Neural-network predictions for possibly hypothetical materials (not first-principles results).

With ML-DFT-r2SCAN, we obtain for crystalline AuPt on amorphous HfSiO4 with 2 O/nm² between them (remark: a learned potential made the glass) a work of separation with slabs frozen at the interface geometry of 1.04 J m⁻².

Calculations on Mn₃Co in contact with a-SiO₂ with ML-DFT-r2SCAN (remark: a learned potential made the glass) yield a work of separation with slabs frozen at the interface geometry of 1.27 J m⁻².

With ML-DFT-r2SCAN, we obtain for Cu₃Hf in contact with a-ZrO₂ (remark: a learned potential made the glass) a work of separation with slabs frozen at the interface geometry of 2.49 J m⁻².

With ML-DFT-r2SCAN, we obtain for largely disordered Re₃Hf in contact with a-Al₂O₃, with 4.5 O/nm² at the interface (remark: a learned potential made the glass) a work of separation with slabs frozen at the interface geometry of 2.97 J m⁻².

Calculations on crystalline Mo₃HfC₄ in contact with a-ZrO₂ with ML-DFT-r2SCAN (remark: a learned potential made the glass) yield a work of separation with slabs frozen at the interface geometry of 1.83 J m⁻².

With ML-DFT-r2SCAN, we obtain for In₃Y in contact with a-ZrO₂ (remark: a learned potential made the glass) a work of separation with slabs frozen at the interface geometry of 1.72 J m⁻².

Calculations on AlLu in contact with a-ZrO₂, with 4.5 O/nm² at the interface with ML-DFT-r2SCAN (remark: a learned potential made the glass) yield a work of separation with slabs frozen at the interface geometry of 4.14 J m⁻².

With ML-DFT-r2SCAN, we obtain for PdSc on amorphous ZrO2 (remark: a learned potential made the glass) a work of separation with slabs frozen at the interface geometry of 3.52 J m⁻².